# Learned estimates of DFT results for known or invented materials (not simulated directly)

PdAu$_{2}$Cr (space group P4/mmm, tetragonal)
functional: ML-DFT-r2SCAN
shear-wave speed c$_{s}$: 1.8 km/s

AcHgRbCl$_{6}$ (space group P$\bar{3}$1c, trigonal)
functional: ML-r2SCAN+rVV10 shifted to the HSE06 gap
constringence: 33